A cadmium-on-selenium antisite defect (Cd_Se) in MgCdSe2 [No. 8] was studied in ML-HSE (remark: further charges may be stable), where its acceptor ionization energy (0/-1) equals 2.61 eV.

Mo vacancy in WMoS4 [Cmm2] was studied in ML-r²SCAN+rVV10 with HSE06 band edges (remark: further charges may be stable), where its acceptor ionization energy (0/-1) equals 0.36 eV.

A sulfur-on-molybdenum antisite defect (S_Mo) in Mo2SeS3 [No. 156] was studied in ML-r²SCAN+rVV10 with HSE06 band edges (remark: further charges may be stable), where its acceptor ionization energy (0/-1) equals 0.79 eV.

Within ML-r²SCAN with HSE06 band edges, nitrogen incorporated on the sulfur sublattice (N_S) in NaLaGa4S8 [No. 70] (remark: further charges may be stable) is found to have an acceptor ionization energy (0/-1) of 0.98 eV.

An oxygen self-interstitial (O_i) in CuYO2 [No. 166] was studied in ML-HSE (remark: further charges may be stable), where its acceptor ionization energy (0/-1) equals 1.74 eV.

Cd vacancy in Cu2CdSnSe4 [I-4] was studied in ML-r²SCAN with HSE06 band edges (remark: further charges may be stable), where its acceptor ionization energy (0/-1) equals 0.04 eV.

Within ML-r²SCAN with HSE06 band edges, the oxygen vacancy (V_O) in BaMg2AlO4F [No. 140] (remark: further charges may be stable) is found to have an acceptor ionization energy (0/-1) of 6.27 eV.

Magnesium incorporated on the aluminum sublattice (Mg_Al) in AlN [No. 186] was studied in ML-PBE0 (remark: further charges may be stable), where its acceptor ionization energy (0/-1) equals 1.01 eV.

Within ML-DD-RSH-CAM, a sulfur-on-aluminum antisite defect (S_Al) in SrAl4S7 [No. 31] (remark: further charges may be stable) is found to have an acceptor ionization energy (0/-1) of 1.88 eV.

The germanium vacancy (V_Ge) in Ti2RuIr2Ge2 [No. 160] was studied in ML-HSE (remark: further charges may be stable), where its acceptor ionization energy (0/-1) equals 0.25 eV.

An indium-on-arsenic antisite defect (In_As) in Ca3In2As4 [No. 15] was studied in ML-DD-RSH-CAM (remark: further charges may be stable), where its acceptor ionization energy (0/-1) equals 0.49 eV.

Within ML-HSE, Te vacancy in AgHgAlTe3 [P-1] (remark: further charges may be stable) is found to have an acceptor ionization energy (0/-1) of 0.86 eV.

The selenium vacancy (V_Se) in Ga2SeS2 [No. 109] was studied in ML-DD-RSH-CAM (remark: further charges may be stable), where its acceptor ionization energy (0/-1) equals 2.82 eV.

Nitrogen incorporated on the oxygen sublattice (N_O) in MgHf2O5 [No. 63] was studied in ML-r²SCAN with HSE06 band edges (remark: further charges may be stable), where its acceptor ionization energy (0/-1) equals 2.15 eV.

Within ML-r²SCAN with HSE06 band edges, a hydrogen interstitial (H_i) in Al2TiO5 [No. 63] (remark: further charges may be stable) is found to have an acceptor ionization energy (0/-1) of 4.54 eV.

Aluminum incorporated on the silicon sublattice (Al_Si) in Pd2SiSe3 [No. 9] was studied in ML-r²SCAN with HSE06 band edges (remark: further charges may be stable), where its acceptor ionization energy (0/-1) equals 0.02 eV.